These calculated values have been blurred a little, so none is exact

* o-HfO2 in Pca21, Mg on Hf's site next to Mg on Hf's site: approximate HSE06 (remark: the host may rearrange around Mg_Hf–Mg_Hf(0); the host may rearrange around Mg_Hf(+1)) binding energy (positive if they attract) (Fermi level at the host's own trapped hole's level) 0.62 eV
* silicon, one Sb atom in place of a host Si atom adjacent to one Sn atom in place of a host Si atom: approximate HSE06 binding energy for E_F pinned at mid-gap 0.15 eV
* 4H-silicon carbide, pair made of antisite Si on the C sublattice and vanadium on the Si site: approximate HSE06 binding energy (positive if they attract) (Si_C(0) + vanadium_Si(0) → Si_C–vanadium_Si(0)) 0.91 eV